Estimated by a model fitted to DFT

P3121 GaPO4(0001) on P41212 SiO2(101) by surrogate r²SCAN+rVV10 → work of separation 2.81 J/m²